Estimated by a model fitted to DFT

Q: What does surrogate r²SCAN+rVV10 give for Fm-3m Ni(111) on R-3c NaNO3(0001) (remark: this method failed a lab check: work of separation)?
A: The work of separation per unit area is 1.42 J m⁻².

Task: estimate the surrogate r²SCAN+rVV10 result for the RuO2(100)/TiSe2(0001) interface.
Answer: work of separation per unit area 0.35 J m⁻²

Q: What does surrogate r²SCAN+rVV10 give for I4/m Ta4N5(100) on P63/mmc AuSn(10-11)?
A: The work of separation per unit area is 1.98 J m⁻².

Task: estimate the surrogate r²SCAN+rVV10 result for I4/mcm TiSb2(101) on I4/mmm In(101).
Answer: work of separation per unit area 1.17 J m⁻²

Q: What does surrogate r²SCAN+rVV10 give for the PbTi3O7(001)/Dy2O2Te(101) interface?
A: The work of separation per unit area is 1.84 J m⁻².

Task: estimate the surrogate r²SCAN+rVV10 result for the Pb2OClF(010)/rhombohedral CuAlO2(01-12) interface.
Answer: work of separation per unit area 0.62 J m⁻²

Task: estimate the surrogate r²SCAN+rVV10 result for the CuAl(10-1)/LiTl(111) interface.
Answer: work of separation per unit area 1.77 J m⁻²

Task: estimate the surrogate r²SCAN+rVV10 result for the ZrSiSe(001)/Pd4S(110) interface.
Answer: work of separation per unit area 1.53 J m⁻²